# A fitted model's guesses (not simulated directly)

ML-r²SCAN+rVV10 with HSE06 band edges run on Mg₃Sb₂ (0001)/ZnSnP₂ (110) stack finished: valence offset (film less substrate) = 0.52 eV
ML-r²SCAN+rVV10 with HSE06 band edges run on AlAs (110)/InS (010) stack finished: valence offset (film less substrate) = 0.14 eV
ML-r²SCAN+rVV10 with HSE06 band edges run on CaF₂ (111)/Zn₂SnO₄ (101) [spinel (111)] stack finished: valence offset (film less substrate) = -3.64 eV
ML-r²SCAN+rVV10 with HSE06 band edges run on Pnma YF3(101) on Fd-3m Si(100), fit 3 finished: valence offset (film less substrate) = -6.67 eV
ML-r²SCAN+rVV10 with HSE06 band edges run on ZnSiO₃ (100)/V₂O₅ (001) stack finished: valence offset (film less substrate) = 1.47 eV
ML-r²SCAN+rVV10 with HSE06 band edges run on cubic ZnS (110)/BiSe₂ (100) stack finished: valence offset (film less substrate) = -0.85 eV
ML-r²SCAN+rVV10 with HSE06 band edges run on NbFeSb (110)/Ca₃VN₃ (100) stack finished: valence offset (film less substrate) = 0.30 eV
ML-r²SCAN+rVV10 with HSE06 band edges run on NaCl (100)/ZnO (0001)B stack, coincidence cell 2 finished: valence offset (film less substrate) = -1.50 eV
ML-r²SCAN+rVV10 with HSE06 band edges run on CdCl₂ (0001)/Cs₂O (101̄4) stack finished: valence offset (film less substrate) = -4.29 eV
ML-r²SCAN+rVV10 with HSE06 band edges run on orthorhombic SrZrO₃ (010)/ScTaO₄ (010) stack, coincidence cell 3 finished: valence offset (film less substrate) = 0.76 eV
ML-r²SCAN+rVV10 with HSE06 band edges run on Pa-3 MgSe2(100) on Pcca BiGaO3(001) finished: valence offset (film less substrate) = 1.46 eV
ML-r²SCAN+rVV10 with HSE06 band edges run on BiSe₂ (101̄)/SrSnO₃ (001) stack, coincidence cell 2 finished: valence offset (film less substrate) = 2.45 eV